Predictions of a model fitted to DFT for real and hypothetical materials

Q: What does ML-DFT-r2SCAN give for Zr8Al16Ga4Fe7As3P [P-4m2]?
A: The reflectivity (650 nm) is 53 %.

Q: What does ML-DFT-r2SCAN give for Sc2RuGeB [C2/m]?
A: The reflectivity (650 nm) is 46 %.

Task: estimate the ML-DFT-r2SCAN result for La4GaGe2 [Imma].
Answer: reflectivity (650 nm) 49 %

Task: estimate the ML-DFT-r2SCAN result for Th2GaN [R-3m].
Answer: reflectivity (650 nm) 60 %

Task: estimate the ML-DFT-r2SCAN result for CuNiTe2 [Pmn21].
Answer: reflectivity (650 nm) 62 %

Task: estimate the ML-DFT-r2SCAN result for ScZrPtSn [I-4m2].
Answer: reflectivity (650 nm) 51 %

Q: What does ML-DFT-r2SCAN give for HfFePd4Ga2 [P4/mmm]?
A: The reflectivity (650 nm) is 49 %.

Task: estimate the ML-DFT-r2SCAN result for Hf2Ti3TaAs6 [C2/m].
Answer: reflectivity (650 nm) 47 %